- Cu3BiS4(211) surface (I-42m, tetragonal): ML-RPBE Ead of O using RPBE 1.7 eV
- Ba0.5Sr0.5TiO3/NaSbO3 heterojunction on LaAlO3(001): an ML model of a dielectric-dependent hybrid + SOC (remark: this method failed a lab check) valence band lineup (Ba0.5Sr0.5TiO3 measured from NaSbO3) 1.4 eV
- TiSbCO5 (Cmce), Ti and C on each other's sites, charge: 0: ML-r²SCAN+U E_f (close antisite pair) 2.4 eV
- Sc3BSe6 (R-3m, rhombohedral): ML-r²SCAN and r²SCAN+rVV10 static dielectric constant 15